Surrogate-model predictions

| formula | theory | remark | work of separation [J/m²] |
|---|---|---|---|
| P6/mmm CoSn(0001) on Fm-3m Pd(111) | ML-r²SCAN+rVV10 | - | 3.73 |
| film of cubic Ti3AlN(100) on cubic K2Te(110) | ML-r²SCAN+rVV10 | this method failed a lab check: work of separation | 0.76 |
| film of cubic NdPt2(110) on cubic ZnS(110) | ML-r²SCAN+rVV10 | this method failed a lab check: work of separation | 1.58 |
| film of trigonal Sc2C(0001) on hexagonal MgB2(0001) | ML-r²SCAN+rVV10 | - | 4.66 |